According to ML-DFT (r2SCAN), Ti5Si3 deposited on AlGaN2(0001) has an interfacial energy of 0.3 J/m2.
At the ML-r2SCAN+rVV10 with HSE06 band edges level, BaMg2As2(0001) [P-3m1] grown on GeSb2Te4(0001) [R-3m] shows a valence-band edge of the film above that of the substrate of 0.2 eV.
At the ML-DFT (r2SCAN) level, CdPb in contact with a-ZrO2, with 2 interfacial O atoms per nm² (remark: a learned potential made the glass; this method failed a lab check) shows an effective workfunction Φ_eff of 4.4 eV.
At the ML-r2SCAN+rVV10 level, the (12-1) facet of rubidium sodium silver chloride (RbNaAgCl3) [#11] shows a VBM depth below vacuum of 5.5 eV.
According to ML-DFT (r2SCAN), AlV5B7Rh [#62] has a shear elastic modulus of 194 GPa.
At the ML-r2SCAN+rVV10 level, BaMg4MnMo2O12 [P-1] shows an effective mass of electrons of 4 m_e.
At the ML-DFT (r2SCAN) level, Be3Pt in contact with a-ZrO2 (remark: a learned potential made the glass) shows a rigid work of separation of 3.5 J/m2.
According to ML-hybrid DFT (HSE06), NaLa2AsO6 [#6] has an estimated bandgap of 5.1 eV.